Surrogate-model predictions for real and hypothetical materials:

compound; space group; functional; remark; result
amorphous Se52Sb28Ga20; -; ML-r2SCAN+rVV10; a learned potential made the glass; E 28 GPa
AcCdSbSe; Pmmn; ML-r2SCAN+rVV10; -; modulus of rigidity 26 GPa